Surrogate-model predictions

Crystal; Symmetry; Case; Functional; Remark; Result
m-ZrO2; -; C on Zr's site next to Ta on Zr's site; ML-predicted HSE06; shallow levels aren't counted; +3/+2 level relative to the VBM 0.31 eV
rutile TiO2; -; Ni(i) [+3]; ML-r2SCAN; -; rate-limiting migration barrier 1.04 eV
h-BN; P63/mmc; silicon atom occupying a boron site paired with a nitrogen atom at an interstitial site; estimated HSE06; -; binding energy associated with Si_B(+1) + N_i(0) → Si_B–N_i(+1) 0.55 eV
SiGe, ordered as zinc blende (the real alloy is random); -; B on Si's site next to Cr on Ge's site; estimated HSE06; -; energy lowering upon pairing, B_Si(-1) + Cr_Ge(+2) → B_Si–Cr_Ge(+1) 0.79 eV
Si; Fd-3m; interstitial W atom in charge state 0, diamond-cubic; ML-predicted HSE06; -; diffusion barrier 2.05 eV
rhombohedral YOF; -; interstitial S atoms in charge state -2; ML-estimated r2SCAN; -; activation energy for migration 1.7 eV
rutile GeO2; P42/mnm; O_Ge-Na_i complex; ML-estimated HSE06; -; binding energy (positive if they attract) (O_Ge(+1) + Na_i(+1) → O_Ge–Na_i(+2)) 0.5 eV
β-Ga2O3; -; H at an interstitial site and a single Cr interstitial side by side; ML-estimated HSE06; shallow levels aren't counted; energy of the +4/+3 transition above the valence band top 1.01 eV
zinc-blende GaAs; -; nearest-neighbour configuration of Ti occupying one Ga site and Al occupying one Ga site; ML-predicted HSE06; -; neutral-state association energy -0.01 eV
4H-SiC; P63mc; bismuth atom occupying a carbon site next to a Na_i interstitial; surrogate HSE06; -; binding energy (positive if they attract) (Bi_C(+1) + Na_i(+1) → Bi_C–Na_i(+2)) -0.07 eV
monoclinic HfO2; -; Te_O-Co_i complex; ML-estimated HSE06; shallow levels aren't counted; transition level for +8/+7 relative to the VBM 0.37 eV
β-Si3N4; P63/m; S on the N sublattice paired with one Be atom in place of a host Si atom at nearest-neighbour distance; surrogate HSE06; shallow levels aren't counted; ε(0/-1) measured down from the conduction band edge 4.93 eV
cubic Y2O3; Ia-3; Na_Y-Sb_Y complex; ML-predicted HSE06; shallow levels aren't counted; ε(0/-2) referenced to the valence band edge 3.69 eV
rutile SnO2; P42/mnm; complex of Sc at a Sn site and Si at a Sn site; ML-HSE06; -; neutral-state association energy 0.65 eV
BAs; F-43m; N(i)^+3, zinc-blende; surrogate r2SCAN; -; diffusion barrier 1.61 eV
wurtzite AlN; P63mc; Te in place of one N atom paired with Y on the Al site; surrogate HSE06; shallow levels aren't counted; transition level below conduction band (+2/+1) 4.7 eV
sapphire (Al2O3); -; H_i defect immediately neighbouring Na at a site normally held by Al; estimated HSE06; shallow levels aren't counted; +1/0 level, VBM-referenced 0.89 eV
rhombohedral LaAlO3; -; extra H atom between lattice sites directly beside Li at a site normally held by Al; estimated HSE06; shallow levels aren't counted; CBM-referenced depth of ε(+2/+1) 5.06 eV
GaSb; F-43m; Ca_i carrying total charge +2, zinc-blende; ML-estimated r2SCAN; -; activation energy for migration 1.28 eV
MgO; Fm-3m; Sn(i) carrying total charge 0, rock-salt; ML-predicted r2SCAN; -; activation energy for migration 0.53 eV
zinc-blende ZnSe; -; molybdenum on the zinc site next to a Be_i interstitial; estimated HSE06; -; stabilization energy of the pair in Mo_Zn(-1) + Be_i(+2) → Mo_Zn–Be_i(+1) 1.41 eV
bulk 2H-WS2; -; mobile interstitial Hf in charge state +2; ML-estimated r2SCAN; -; hopping barrier for long-range diffusion 1.46 eV
zinc-blende InP; -; K(i)(+1); estimated r2SCAN; -; migration energy 1.19 eV
zircon-type HfSiO4; -; one Ba atom in place of a host Hf atom in the first coordination shell of substitutional Ti on the Hf site; ML-HSE06; -; equilibrium binding energy at the conduction band's bottom -1.1 eV
cubic CeO2; -; V_O-Ni_i pair; ML-estimated HSE06; shallow levels aren't counted; transition level for +3/+2 relative to the VBM 1.99 eV
Hf0.5Zr0.5O2 in hafnia's polar orthorhombic form, with Hf and Zr in alternate (001) planes; -; Ca on Zr's site next to Y on Hf's site; ML-HSE06; -; fixed-charge binding energy (q = 0) 0.6 eV
bixbyite In2O3; -; interstitial C with substitutional Zn on the In site as its nearest neighbour; ML-HSE06; shallow levels aren't counted; +3/+1 charge-state transition energy above the VBM 2.34 eV
ZrSiO4; I41/amd; Mg on Si's site next to interstitial Cl; estimated HSE06; shallow levels aren't counted; thermodynamic +1/0 level above the valence band 1.15 eV
wurtzite BeO; P63mc; Li substituting for Be paired with Sr at a Be site; surrogate HSE06; shallow levels aren't counted; -1/-3 charge-state transition energy above the VBM 9.34 eV
tetragonal SrTiO3; -; complex of Ba replacing a Sr atom and Ta replacing a Ti atom; ML-estimated HSE06; -; binding energy (positive if they attract) (between neutral defects) -0.19 eV
In0.5Ga0.5As, with In and Ga in alternate (001) planes (the real alloy is mostly random); -; Ru on interstitial sites carrying total charge 0; ML-r2SCAN; -; migration enthalpy 0.49 eV
zinc-blende AlAs; -; Re-on-Al substitution next to interstitial F; ML-estimated HSE06; shallow levels aren't counted; transition level for 0/-1 relative to the VBM 1.39 eV